Machine-learning estimates, not calculations

surrogate r2SCAN+rVV10 gives calcium fluoride (110) on a silver iodide (100) substrate a work of separation of 0.3 J/m². surrogate r2SCAN+rVV10 gives iridium monosilicide (010) on a niobium phosphide (101) substrate a work of separation of 3.48 J/m². surrogate r2SCAN+rVV10 gives β-W (110) on an actinium dihydride (110) substrate a work of separation of 2.18 J/m². surrogate r2SCAN+rVV10 gives SrAg5 (0001) on a potassium iodide (110) substrate (remark: this method failed a lab check: work of separation) a work of separation of 0.41 J/m². surrogate r2SCAN+rVV10 predicts that molybdenum diboride (10-14) on a pentatitanium trisilicide (10-10) substrate has a work of separation of 4.03 J/m². surrogate r2SCAN+rVV10 gives P4132 Nb3Al2C(100) on I41md TaAs(001) a work of separation of 4.72 J/m². surrogate r2SCAN+rVV10 predicts that Ir3Si4 (100) on a silver (111) substrate has a work of separation of 2.22 J/m². surrogate r2SCAN+rVV10 gives titanium disilicide (001) (Fddd) on an yttrium fluorosulfide (0001) substrate (remark: this method failed a lab check: work of separation) a work of separation of 0.91 J/m². surrogate r2SCAN+rVV10 gives cadmium (0001) on a Nb2AlC (0001) substrate a work of separation of 3.36 J/m². surrogate r2SCAN+rVV10 gives TmIn3 (100) on a scandium phosphate (110) substrate (remark: this method failed a lab check: work of separation) a work of separation of 0.88 J/m². surrogate r2SCAN+rVV10 gives I4/mmm Pt2Si(112) on I4/mcm Mo5Si3(110) a work of separation of 3.46 J/m². surrogate r2SCAN+rVV10 gives trinickel silicide (111) on a zirconium diselenide (0001) substrate (remark: this method failed a lab check: work of separation) a work of separation of 1.05 J/m². surrogate r2SCAN+rVV10 predicts that magnesium hydride (100) on a copper(I) chloride (110) substrate has a work of separation of 0.85 J/m². surrogate r2SCAN+rVV10 predicts that rhombohedral alumina (01-12) on a scandium borate (10-14) substrate has a work of separation of 1.68 J/m². surrogate r2SCAN+rVV10 predicts that vanadium monoboride (001) on a tungsten diselenide (0001) substrate (remark: this method failed a lab check: work of separation) has a work of separation of 0.97 J/m². surrogate r2SCAN+rVV10 gives Pm-3m FeNi3(111) on P42/nmc ZrO2(101) (remark: this method failed a lab check: work of separation) a work of separation of 1.49 J/m². surrogate r2SCAN+rVV10 gives Pnma Pt3Ge2(001) on Pnnm Bi2O2S(110) (remark: this method failed a lab check: work of separation) a work of separation of 0.87 J/m². surrogate r2SCAN+rVV10 gives Pm-3m TbHg(100) on Pm-3m TmMg(100) a work of separation of 2.98 J/m². surrogate r2SCAN+rVV10 predicts that P42/mnm MgH2(100) on Pbcn CaB2O4(001) has a work of separation of 0.42 J/m². surrogate r2SCAN+rVV10 gives indium (110) on a magnesium (10-10) substrate a work of separation of 1.21 J/m². surrogate r2SCAN+rVV10 predicts that calcium metaniobate (100) on a rubidium telluride (111) substrate has a work of separation of 1.02 J/m². surrogate r2SCAN+rVV10 predicts that Ti3AlC (100) on an aluminum (100) substrate has a work of separation of 2.6 J/m². surrogate r2SCAN+rVV10 predicts that Pna21 ZnCl2(010) on I-42m Cu2CdGeTe4(001) has a work of separation of 0.56 J/m². surrogate r2SCAN+rVV10 gives YAg (110) on a Ti3O (10-10) substrate a work of separation of 2.59 J/m². surrogate r2SCAN+rVV10 predicts that PdGa (100) on an Ag2BaGeS4 (001) substrate (remark: this method failed a lab check: work of separation) has a work of separation of 0.99 J/m². surrogate r2SCAN+rVV10 predicts that Sr2Nb5O9 (001) on a titanium disulfide (0001) substrate (remark: this method failed a lab check: work of separation) has a work of separation of 1.65 J/m². surrogate r2SCAN+rVV10 gives titanium ditelluride (0001) on a Nb4O5 (201) substrate a work of separation of 0.96 J/m². surrogate r2SCAN+rVV10 gives Pm-3m Sc3InN(100) on P3121 IrGe4(10-11) a work of separation of 2.65 J/m². surrogate r2SCAN+rVV10 gives nickel antimonide (10-11) on a Cu3Au (100) substrate a work of separation of 2.81 J/m². surrogate r2SCAN+rVV10 gives indium (110) on a discandium carbide (01-11) substrate a work of separation of 1.88 J/m². surrogate r2SCAN+rVV10 gives bismuth (0001) on a TiRu (110) substrate a work of separation of 1.84 J/m². surrogate r2SCAN+rVV10 gives monoclinic gallium oxide (100) on a niobium iron antimonide (100) substrate a work of separation of 1.05 J/m².